Approximate values: calculated results with some random noise added.

The Φ_Bn obtained with approximate r2SCAN+rVV10 with HSE06 band edges for copper(111) in contact with sodium fluoride (001) is about 4.08 eV.
Method: approximate r2SCAN; property: pairing energy for (C_O-Naᵢ)[0] from C_O[-1] + Naᵢ[+1] (isolated defects minus complex); structure: a complex of C replacing O and Na at an interstitial site in alpha-quartz silica; value: 1.52 eV.
As for Pm-3m NiAl(110) on R-3m LaSb5O12(10-14) (remark: this method failed a lab check: a barrier's change between two metals on one substrate), the Φ_Bp with approximate r2SCAN+rVV10 with HSE06 band edges comes out at 3.3 eV.
For Al on Si's site next to In on Si's site in diamond cubic Si (Fd-3m), the approximate HSE06 pairing energy for neutral pair from neutral constituents (isolated defects minus complex) is about 0.8 eV.
Note on a complex of B replacing Si and B replacing Si in 3C-silicon carbide: pairing energy for neutral pair from neutral constituents (isolated defects minus complex) with approximate HSE06 is 0.4 eV.
For the conduction band offset ΔE_c (positive if lower in Al₀.₃₁₂₅Ga₀.₆₈₇₅N) of Al0.3125Ga0.6875N/AlN on Al0.3125Ga0.6875N(0001), approximate HSE06 with spin–orbit coupling yields 0.9 eV.
For a system consisting of Pt migration by the interstitial mechanism in Si2N2O (Cmc21, orthorhombic, charge 0), the approximate r2SCAN upper limit on E_mig for (1 0 0) in-plane diffusion is 3.14 eV.
Our approximate PBE0 estimate of the ε(+1/+2) − E_v for a complex of N replacing O and Cu at an interstitial site in quartz (silica) (P3₂21, #154) is about 1.35 eV.
When dinickel silicide on a silicon(111) substrate, with Mo segregated at the interface (remark: this method failed its lab check) is treated with approximate r2SCAN with HSE06 band edges, the Φ_Bp is about 1.07 eV.
Note that the approximate r2SCAN with hybrid band edges conduction band offset (Sr₀.₆La₀.₄O₁.₂ minus 4H-SiC) for the Sr₀.₆La₀.₄O₁.₂/4H-SiC interface (remark: a learned potential made the glass; this method failed a lab check: barrier for electrons) is -0.2 eV.
Method: approximate r2SCAN; property: W_sep (unrelaxed); structure: crystalline AlMo on a zirconia substrate (remark: a learned potential made the glass); value: about 2.66 J/m².
For a system consisting of a complex of B replacing Ga and a vacancy on the Ga sublattice in gallium arsenide (GaAs) (remark: B_Ga–v_Ga can rearrange into a lower defect; v_Ga can rearrange into a lower defect), the approximate HSE06 pairing energy for neutral pair from neutral constituents (isolated defects minus complex) is about 0.10 eV.
Evaluating the Φ_Bn for orthorhombic titanium digermanide (111) on an orthorhombic dicalcium stannide (100) substrate (remark: this method failed a lab check: a barrier's change between two metals on one substrate) with approximate r2SCAN+rVV10 with HSE06 band edges gives 0.81 eV.
This section concerns a complex of a C substitutional and Co at an interstitial site in silicon (Si), whose pairing energy for E_F at the VBM (isolated defects minus complex) in approximate HSE06 is -0.4 eV.
Result for a complex of N replacing O and Zr replacing Si in alpha-quartz silica (P3₂21, #154), approximate HSE06 level, pairing energy for neutral pair from neutral constituents (isolated defects minus complex): about -0.37 eV.
The approximate r2SCAN+rVV10 with HSE06 band edges prediction for the Φ_Bp of hexagonal tungsten carbide (112̄0) on a cubic calcium oxide (100) substrate (remark: this method failed a lab check: a barrier's change between two metals on one substrate) is 4.14 eV.
Q: What is the approximate HSE06 with spin–orbit coupling valence band offset ΔE_v (positive if lower in Al₀.₀₆₂₅Ga₀.₉₃₇₅Sb) for the AlGaSb (Al fraction 0.3125)–AlGaSb (Al fraction 0.0625) heterointerface, pseudomorphic on GaSb(001)? A: -0.16 eV.
Modelling interstitial F at the AlN/GaN(0001) interface (areal density 2.85 × 10¹⁴ cm⁻²) with approximate r2SCAN, one finds that the E(solute at interface) − E(solute in bulk AlN) is -0.16 eV.
